Crystal; Space group; Theory; Frequency of the strongest IR mode [cm⁻¹]
CaBi2O4; C2/m; ML-r2SCAN+rVV10 and r2SCAN; 220
FrClO4; Pnma; ML-r2SCAN; 1096
Ba3CaPtO6; R-3c; ML-r2SCAN; 436
AlIn7Sn8O24; C2/m; ML-r2SCAN+U and PBEsol+U; 460
SrZr(AsO4)2; I-4m2; ML-r2SCAN; 751
Cs6MgO4; P6_3mc; ML-r2SCAN; 368
AtVS3; C2/c; ML-r2SCAN; 311
Ra2(NO3)(OH)3; P-62m; ML-r2SCAN; 1225
Y2MgF8; C2/m; ML-r2SCAN+U and HSE06; 385
Ta3O7F; Cmm2; ML-r2SCAN; 395
NdCoO3; Pnma; ML-r2SCAN+U; 481
Sc3Al8In4BiS24; Cm; ML-r2SCAN+rVV10 and r2SCAN; 388
Sb2S3; Pnma; ML-r2SCAN+rVV10 and r2SCAN; 89
CaMgNi5P2O12; P-1; ML-r2SCAN+U and HSE06; 966
Ba3Ra4SrAs4O2; I4/mmm; ML-r2SCAN+rVV10 and r2SCAN; 196
Sr2LaSbO6; Pc; ML-r2SCAN; 375
Na2LiBiO4; P42/mnm; ML-r2SCAN; 379
Tl5TeIO; P21/c; ML-r2SCAN+rVV10 and r2SCAN; 273
BaSi(NbO4)2; C2/m; ML-r2SCAN; 731
PrAlO3; Pnma; ML-r2SCAN; 382
Ba3Mg7Al2SiAs10; P21; ML-r2SCAN+rVV10 and r2SCAN; 338
Tc4H5AgO6; P2_1; ML-r2SCAN+rVV10 and r2SCAN; 2041
Tl2CrH4F10; P2_1/c; ML-r2SCAN+U and HSE06; 3075
Pr7Co7Mo3O26; P-1; ML-r2SCAN+U; 448